According to ML-r2SCAN+rVV10 with HSE06 band edges, Se on Be's site in Mg4Be2Se6S [Cc] (remark: further charges may be stable) has an acceptor ionization energy (0/-1) of 1.92 eV.
According to ML-r²SCAN, the (0001) surface of rhombohedral yttrium germanide YGe3 [R-3m] has a vacuum work function of 4.19 eV.
According to ML-r²SCAN, monoclinic Hf4GeSb7 [Pm] has an intraband plasma frequency of 2.60 eV.
At the ML model of a learned potential level, amorphous 27.6Al2O3–34.5MgO–27.6SiO2–10.3La2O3 (mol%) shows a mass density (ρ) of 3.46 g/cm³.
According to ML-r2SCAN+rVV10 with HSE06 band edges, single-layer α-In2Se3 (octahedral In down) contacted by In (101) (remark: this method failed a lab check) has an n-SBH of -0.55 eV.
According to an ML model of a learned potential, amorphous As23Al8Se69 has a mass density (ρ) of 4.14 g/cm³.
At the ML-r2SCAN with HSE06 band edges level, a substitutional erbium impurity at the tin site in wurtzstannite Cu₂ZnSnS₄ (remark: further charges may be stable; 4f levels left out) shows a (+1/0) CTL above the VBM of 0.01 eV.
At the ML-r²SCAN level, tetragonal CaAl6 intermetallic [P4/nbm] shows a bulk modulus K of 63 GPa.
At the ML-r2SCAN+rVV10 level, BaBiSbTe [R3m] shows an enthalpy of formation of -0.89 eV atom⁻¹.
At the ML-r²SCAN level, cubic W3Ir intermetallic [Pm-3n] shows a bulk modulus K of 342 GPa.
According to ML-r²SCAN, CaBeS2 [I-42d] has a bulk modulus K of 63 GPa.
According to ML-r²SCAN, tetragonal Gd2NbO4(AsO4) [I-4m2] has a shear modulus of 48.2 GPa.